Machine-learning estimates, not calculations

Crystal  Symmetry  Case  Theory  Remark  Result
fluorite CeO2  -  Cu atom at an interstitial site beside K on the Ce site  ML-predicted HSE06  -  energy gain upon K_Ce(-3) + Cu_i(+1) → K_Ce–Cu_i(-2) 0.82 eV
cubic ZnTe  -  nearest-neighbour pair of a single O atom replacing Te and the Sb_Zn substitutional defect  ML-estimated HSE06  shallow levels aren't counted  transition level above valence band (0/-1) 1.34 eV
HfSiO4  I41/amd  In on Hf's site next to Na on Si's site  estimated HSE06  -  fixed-charge binding energy for In_Hf(-1) + Na_Si(0) → In_Hf–Na_Si(-1) 0.54 eV
c-silicon  -  complex formed by substitutional N and interstitial vanadium  estimated HSE  -  binding energy (positive if they attract) (between neutral defects) 2.32 eV
ZrSiO4  I41/amd  Be on Si's site next to La on Zr's site  ML-predicted HSE06  shallow levels aren't counted  thermodynamic charge transition level (0/-1) from the valence band 1.09 eV
α-quartz SiO2  P3221  Ca on Si's site next to N on O's site  surrogate HSE06  -  binding energy in the neutral charge state 2.66 eV
C  Fd-3m  complex of P at a site normally held by C and a single Mn interstitial at nearest-neighbour separation  ML-estimated HSE06  shallow levels aren't counted  transition level above valence band (0/-1) 5.23 eV
bixbyite In2O3  -  S on the O sublattice adjacent to Ta occupying one In site  ML-HSE06  -  fixed-charge binding energy for S_O(+6) + Ta_In(+2) → S_O–Ta_In(+8) -2.82 eV